Surrogate-model predictions for possibly hypothetical materials

* B-terminated aluminium diboride-structured HfB2(0001)/In(101) interface: ML-r²SCAN+rVV10 (remark: this method failed a lab check) work of adhesion (at most twice the metal's surface energy) 1.0 J/m²
* Os(0001) on LaScO3(100) (orthorhombic perovskite structure): ML-r²SCAN+rVV10 (remark: this method failed a lab check) work of adhesion (at most twice the metal's surface energy) 1.7 J/m²
* Bi(0001) on Al-ended Ti2AlN(0001) (211 MAX structure): ML-r²SCAN+rVV10 (remark: this method failed a lab check) work of adhesion (at most twice the metal's surface energy) 0.6 J/m²
* Sn(100) on NaTaO3(001) (orthorhombic perovskite structure): ML-r²SCAN+rVV10 (remark: this method failed a lab check) work of adhesion (at most twice the metal's surface energy) 0.5 J/m²